Surrogate-model predictions

Crystal  Symmetry  System  Method  Migration barrier [eV]
4H-SiC  P6$_{3}$mc, #186  migration of the Ti interstitial, q=+4  ML-estimated r²SCAN  2.36